Surrogate-model predictions

{"compound": "2H-WSe2", "system": "Nb-on-W substitution paired with a Ba-on-W substitution", "method": "ML-estimated HSE06", "binding energy (positive if they attract) (between neutral defects) [eV]": 0.83}
{"compound": "4H-SiC", "space_group": "P6_3mc, No. 186", "system": "O-on-C substitution paired with a F-on-C substitution", "method": "ML-HSE06", "remark": "shallow levels aren't counted", "transition level above valence band (+1/0) [eV]": 2.64}
{"compound": "Hf1 O4 Si1", "space_group": "I4_1/amd, No. 141", "system": "Ge diffusing interstitially, zircon-type, q = +2", "method": "ML-HSE06", "migration barrier [eV]": 0.8}
{"compound": "α-Al2O3", "system": "Al-site vacancy paired with a Ta-on-Al substitution", "method": "ML-estimated HSE06", "binding energy (positive if they attract) (Ta_Al(+2) + v_Al(0) → Ta_Al–v_Al(+2)) [eV]": 1.06}
{"compound": "Mg1 O1", "space_group": "Fm-3m, No. 225", "system": "interstitial H paired with a La-on-Mg substitution", "method": "estimated HSE06", "binding energy (positive if they attract) (between neutral defects) [eV]": 3.29}
{"compound": "zinc-blende GaAs", "system": "F-on-As substitution paired with a Be-on-Ga substitution", "method": "ML-HSE06", "binding energy (positive if they attract) (Fermi level at the valence band's top) [eV]": 1}
{"compound": "InGaZnO4", "space_group": "P2/m", "system": "Ga on Zn's site next to La on In's site, an ordered alloy", "method": "ML-estimated HSE06", "binding energy (positive if they attract) (Ga_Zn(+1) + La_In(0) → Ga_Zn–La_In(+1)) [eV]": 0.05}
{"compound": "β-Ga2O3", "space_group": "C2/m", "system": "Ba on Ga's site next to interstitial Ga", "method": "ML-predicted HSE06", "binding energy (positive if they attract) (Ba_Ga(0) + Ga_i(+3) → Ba_Ga–Ga_i(+3)) [eV]": 0.8}
{"compound": "ordered Hf0.5Zr0.5O2", "space_group": "Pc, No. 7", "system": "Cu diffusing interstitially, ordered ferroelectric, q = +2", "method": "ML-estimated r2SCAN", "migration barrier [eV]": 1.68}
{"compound": "As1 B1", "space_group": "F-43m, No. 216", "system": "migration of the Ag(B)–V(B) pair, zinc-blende, q = +1", "method": "surrogate r2SCAN", "migration barrier [eV]": 3.39}
{"compound": "cubic Y2O3", "space_group": "Ia-3, No. 206", "system": "interstitial H paired with a Cl-on-O substitution", "method": "estimated HSE06", "binding energy (positive if they attract) (Fermi level at the conduction band's bottom) [eV]": -0.02}
{"compound": "quartz (SiO2)", "space_group": "P3_221, No. 154", "system": "C-on-Si substitution paired with a Be-on-Si substitution", "method": "surrogate HSE06", "remark": "shallow levels aren't counted", "transition level above valence band (-1/-2) [eV]": 3.59}